Surrogate-model predictions

P63/mcm Ti5Si3(10-10)/C2/m BaBiO3(010) interface
functional: ML-r2SCAN+rVV10
remark: this method failed a lab check: work of separation
interfacial work of separation: 4.3 J m-2

Cmcm HfGe2(001)/I4/mmm TiH2(112) interface
functional: ML-r2SCAN+rVV10
interfacial work of separation: 2.11 J m-2

Pm-3m RuAl(100)/P-3m1 Ta2C(10-10) interface
functional: ML-r2SCAN+rVV10
interfacial work of separation: 7.09 J m-2

Im-3m Nb(100)/Fm-3m Cu(110) interface
functional: ML-r2SCAN+rVV10
interfacial work of separation: 3.8 J m-2

Fm-3m LuS(100)/C2/m NbAs2(20-1) interface
functional: ML-r2SCAN+rVV10
interfacial work of separation: 2.05 J m-2

Fm-3m Li2Se(110) on Ama2 Sr2GeSe4(100)
functional: ML-r2SCAN+rVV10
interfacial work of separation: 0.58 J m-2

Fm-3m Al(111)/P-31m PbSb2O6(10-11) interface
functional: ML-r2SCAN+rVV10
remark: this method failed a lab check: work of separation
interfacial work of separation: 2.24 J m-2

I-4 Ni3P(100) on Pm-3m YZn(110)
functional: ML-r2SCAN+rVV10
interfacial work of separation: 3.48 J m-2

P-4m2 InGaSb2(112) [zincblende (110)]/F-43m HoNiSb(110) interface
functional: ML-r2SCAN+rVV10
interfacial work of separation: 1.72 J m-2

P21/c MoO2(10-1)/Cmcm Ta3N5(001) interface
functional: ML-r2SCAN+rVV10
remark: this method failed a lab check: work of separation
interfacial work of separation: 1.34 J m-2

P63/mmc Ti(0001)/P3112 V6C5(0001) interface
functional: ML-r2SCAN+rVV10
interfacial work of separation: 6.47 J m-2

P6/mmm HfB2(10-11)/Pmn21 Te2SO7(010) interface
functional: ML-r2SCAN+rVV10
remark: this method failed a lab check: work of separation
interfacial work of separation: 0.85 J m-2